Task: estimate the ML-r2SCAN+rVV10 with HSE06 band edges result for monolayer MoS2 on PtTe (remark: this method failed a lab check).
Answer: Schottky barrier Φ_n 0.74 eV

Q: What does ML-r2SCAN+rVV10 with HSE06 band edges give for the 1L-SnSe2/Pd(111) interface (remark: this method failed a lab check)?
A: The Schottky barrier Φ_n is 0.15 eV.

Q: What does ML-r2SCAN+rVV10 with HSE06 band edges give for the 1L-PtS2/AuAl2(111) interface (remark: this method failed a lab check)?
A: The Schottky barrier Φ_n is 1.02 eV.

Task: estimate the ML-r2SCAN+rVV10 with HSE06 band edges result for the 1L-PdSe2/TiN(100) interface (remark: this method failed a lab check).
Answer: Schottky barrier Φ_n 0.66 eV

Q: What does ML-r2SCAN+rVV10 with HSE06 band edges give for the 1L-WSi2N4/1T-TaS2 interface (remark: this method failed a lab check)?
A: The Schottky barrier Φ_n is 2.18 eV.

Q: What does ML-r2SCAN+rVV10 with HSE06 band edges give for the 1L-WSi2N4/Mo(100) interface (remark: this method failed a lab check)?
A: The Schottky barrier Φ_n is 0.28 eV.

Q: What does ML-r2SCAN+rVV10 with HSE06 band edges give for the 1L-SnS2/Ag(110) interface (remark: this method failed a lab check)?
A: The Schottky barrier Φ_n is 0.14 eV.

Q: What does ML-r2SCAN+rVV10 with HSE06 band edges give for the 1L-ZrNCl/Cu(111) interface (remark: this method failed a lab check)?
A: The Schottky barrier Φ_n is 0.20 eV.

Q: What does ML-r2SCAN+rVV10 with HSE06 band edges give for the 1L-SnO/Al(110) interface (remark: this method failed a lab check)?
A: The Schottky barrier Φ_n is 1.63 eV.

Q: What does ML-r2SCAN+rVV10 with HSE06 band edges give for the 1L-HfSe2/Bi(01-12) interface (remark: this method failed a lab check)?
A: The Schottky barrier Φ_n is 0.22 eV.

Task: estimate the ML-r2SCAN+rVV10 with HSE06 band edges result for the 1L-GaS/Ru(10-10) interface (remark: this method failed a lab check).
Answer: Schottky barrier Φ_n 0.90 eV

Task: estimate the ML-r2SCAN+rVV10 with HSE06 band edges result for monolayer MoSSe (S side down) on PdBi2 (remark: this method failed a lab check).
Answer: Schottky barrier Φ_n 0.19 eV

Q: What does ML-r2SCAN+rVV10 with HSE06 band edges give for monolayer PdS2 on graphite (remark: this method failed a lab check)?
A: The Schottky barrier Φ_n is 0.65 eV.

Task: estimate the ML-r2SCAN+rVV10 with HSE06 band edges result for the 1L-InSe/Pt3Sn(111) interface (remark: this method failed a lab check).
Answer: Schottky barrier Φ_n 0.63 eV

Q: What does ML-r2SCAN+rVV10 with HSE06 band edges give for the 1L-GaTe/CoSi2(111) interface (remark: this method failed a lab check)?
A: The Schottky barrier Φ_n is 1.27 eV.

Q: What does ML-r2SCAN+rVV10 with HSE06 band edges give for the 1L-WSSe (Se side down)/Ag(100) interface (remark: this method failed a lab check)?
A: The Schottky barrier Φ_n is 0.76 eV.

Q: What does ML-r2SCAN+rVV10 with HSE06 band edges give for the 1L-InSe/Mo(100) interface (remark: this method failed a lab check)?
A: The Schottky barrier Φ_n is 1.05 eV.

Task: estimate the ML-r2SCAN+rVV10 with HSE06 band edges result for the 1L-PbI2/Mo(110) interface (remark: this method failed a lab check).
Answer: Schottky barrier Φ_n 1.05 eV

Q: What does ML-r2SCAN+rVV10 with HSE06 band edges give for the 1L-GaS/Tl(10-10) interface (remark: this method failed a lab check)?
A: The Schottky barrier Φ_n is 0.36 eV.

Task: estimate the ML-r2SCAN+rVV10 with HSE06 band edges result for the 1L-h-BN/Bi(0001) interface (remark: this method failed a lab check).
Answer: Schottky barrier Φ_n 2.83 eV

Q: What does ML-r2SCAN+rVV10 with HSE06 band edges give for the 1L-PtS2/HfTe2 interface (remark: this method failed a lab check)?
A: The Schottky barrier Φ_n is 0.68 eV.

Task: estimate the ML-r2SCAN+rVV10 with HSE06 band edges result for the 1L-PtTe2/Td-WTe2 interface (remark: this method failed a lab check).
Answer: Schottky barrier Φ_n 0.82 eV

Q: What does ML-r2SCAN+rVV10 with HSE06 band edges give for the 1L-h-BN/Cd(0001) interface (remark: this method failed a lab check)?
A: The Schottky barrier Φ_n is 2.42 eV.

Q: What does ML-r2SCAN+rVV10 with HSE06 band edges give for monolayer arsenene on NiSi2(111) (remark: this method failed a lab check)?
A: The Schottky barrier Φ_n is 0.75 eV.

Task: estimate the ML-r2SCAN+rVV10 with HSE06 band edges result for the 1L-PdSe2/ZrSiTe interface (remark: this method failed a lab check).
Answer: Schottky barrier Φ_n 1.24 eV

Task: estimate the ML-r2SCAN+rVV10 with HSE06 band edges result for the 1L-PdSe2/NbN(100) interface (remark: this method failed a lab check).
Answer: Schottky barrier Φ_n 0.85 eV

Task: estimate the ML-r2SCAN+rVV10 with HSE06 band edges result for monolayer MoSSe (S side down) on PdTe2 (remark: this method failed a lab check).
Answer: Schottky barrier Φ_n 0.49 eV

Q: What does ML-r2SCAN+rVV10 with HSE06 band edges give for the 1L-MoTe2/Pt(111) interface (remark: this method failed a lab check)?
A: The Schottky barrier Φ_n is 0.85 eV.

Q: What does ML-r2SCAN+rVV10 with HSE06 band edges give for the 1L-GaTe/Ga(010) interface (remark: this method failed a lab check)?
A: The Schottky barrier Φ_n is 0.66 eV.

Task: estimate the ML-r2SCAN+rVV10 with HSE06 band edges result for the 1L-PtTe2/Ti(0001) interface (remark: this method failed a lab check).
Answer: Schottky barrier Φ_n 1.06 eV

Q: What does ML-r2SCAN+rVV10 with HSE06 band edges give for monolayer PbI2 on Co(0001) (remark: this method failed a lab check)?
A: The Schottky barrier Φ_n is -0.04 eV.

Q: What does ML-r2SCAN+rVV10 with HSE06 band edges give for the 1L-h-BN/Sn(100) interface (remark: this method failed a lab check)?
A: The Schottky barrier Φ_n is 2.83 eV.